# Surrogate-model predictions for materials that may not exist

ML-r²SCAN+rVV10 run on Fe(110) contact to ML α-In₂Se₃ (tetrahedral In down) finished: unrelaxed interfacial cleavage energy = 3.77 J m-2
ML-r²SCAN+rVV10 run on AuIn₂(111) contact to ML GaTe finished: unrelaxed interfacial cleavage energy = 0.33 J m-2
ML-r²SCAN+rVV10 run on monolayer h-BN on ZrSiS finished: unrelaxed interfacial cleavage energy = 0.28 J m-2
ML-r²SCAN+rVV10 run on TaC(100) contact to ML SnSe₂ finished: unrelaxed interfacial cleavage energy = 1.24 J m-2
ML-r²SCAN+rVV10 run on Mo(110) contact to ML Sb₂Te₃ finished: unrelaxed interfacial cleavage energy = 2.92 J m-2
ML-r²SCAN+rVV10 run on NiAl(110) contact to ML ZrS₂ finished: unrelaxed interfacial cleavage energy = 0.89 J m-2
ML-r²SCAN+rVV10 run on ZrTe₂ contact to ML BiOBr finished: unrelaxed interfacial cleavage energy = 0.21 J m-2
ML-r²SCAN+rVV10 run on V(100) contact to ML α-In₂Se₃ (tetrahedral In down) finished: unrelaxed interfacial cleavage energy = 6.22 J m-2
ML-r²SCAN+rVV10 run on HfN(100) contact to ML TiS₃ finished: unrelaxed interfacial cleavage energy = 3.55 J m-2
ML-r²SCAN+rVV10 run on Pd(100) contact to ML MoSe₂ finished: unrelaxed interfacial cleavage energy = 1.46 J m-2
ML-r²SCAN+rVV10 run on Ti₂CCl₂ contact to ML α-In₂Se₃ (tetrahedral In down) finished: unrelaxed interfacial cleavage energy = 0.22 J m-2
ML-r²SCAN+rVV10 run on Sb(01-12) contact to ML Bi₂Te₃ finished: unrelaxed interfacial cleavage energy = 0.34 J m-2
ML-r²SCAN+rVV10 run on NbS₂ contact to ML SnO finished: unrelaxed interfacial cleavage energy = 0.30 J m-2
ML-r²SCAN+rVV10 run on NiTe₂ contact to ML GaTe finished: unrelaxed interfacial cleavage energy = 0.25 J m-2
ML-r²SCAN+rVV10 run on In(101) contact to ML α-In₂Se₃ (tetrahedral In down) finished: unrelaxed interfacial cleavage energy = 0.32 J m-2
ML-r²SCAN+rVV10 run on monolayer GaTe on Fe(110) finished: unrelaxed interfacial cleavage energy = 1.20 J m-2
ML-r²SCAN+rVV10 run on WSi₂(110) contact to ML BiOCl finished: unrelaxed interfacial cleavage energy = 0.50 J m-2
ML-r²SCAN+rVV10 run on monolayer PdSe2 on Co(10-10) finished: unrelaxed interfacial cleavage energy = 3.57 J m-2
ML-r²SCAN+rVV10 run on monolayer α-In2Se3 (tetrahedral In down) on Pd(111) finished: unrelaxed interfacial cleavage energy = 1.19 J m-2
ML-r²SCAN+rVV10 run on TaN(110) contact to ML BiOBr finished: unrelaxed interfacial cleavage energy = 1.57 J m-2
ML-r²SCAN+rVV10 run on monolayer BiOBr on Ta(110) finished: unrelaxed interfacial cleavage energy = 0.65 J m-2
ML-r²SCAN+rVV10 run on Pb(111) contact to ML SnS finished: unrelaxed interfacial cleavage energy = 0.47 J m-2
ML-r²SCAN+rVV10 run on monolayer ZrSe2 on TiSe2 finished: unrelaxed interfacial cleavage energy = 0.25 J m-2
ML-r²SCAN+rVV10 run on Cu(100) contact to ML ZrSe₂ finished: unrelaxed interfacial cleavage energy = 1.08 J m-2
ML-r²SCAN+rVV10 run on VS₂ contact to ML SnO finished: unrelaxed interfacial cleavage energy = 0.26 J m-2
ML-r²SCAN+rVV10 run on Pd(110) contact to ML α-In₂Se₃ (octahedral In down) finished: unrelaxed interfacial cleavage energy = 1.82 J m-2
ML-r²SCAN+rVV10 run on Re(0001) contact to ML GeS finished: unrelaxed interfacial cleavage energy = 2.74 J m-2
ML-r²SCAN+rVV10 run on Sn(101) contact to ML MoSSe (S side down) finished: unrelaxed interfacial cleavage energy = 0.41 J m-2
ML-r²SCAN+rVV10 run on Re(0001) contact to ML WSe₂ finished: unrelaxed interfacial cleavage energy = 1.17 J m-2
ML-r²SCAN+rVV10 run on TiC(100) contact to ML GaSe finished: unrelaxed interfacial cleavage energy = 0.40 J m-2
ML-r²SCAN+rVV10 run on monolayer Sb2Te3 on NiTe2 finished: unrelaxed interfacial cleavage energy = 0.31 J m-2
ML-r²SCAN+rVV10 run on Sb(01-12) contact to ML MoS₂ finished: unrelaxed interfacial cleavage energy = 0.36 J m-2